Estimates from a network trained on simulations for materials that may not exist (not simulated directly)

* ZnSr<sub>3</sub>ON<sub>2</sub> (P4/mmm): ML-r2SCAN vibrational free energy (100 K) 41.2 meV/atom